* amorphous Fe-Co-Si-P (7 at.% Co, 6 at.% Si and 6 at.% P, balance Fe): ML-r2SCAN (remark: a learned potential made the glass) ρ 7.37 g/cc
* amorphous As47Ga38Zr15 oxide: ML-r²SCAN+rVV10 (remark: a learned potential made the glass) ρ 4.56 g/cc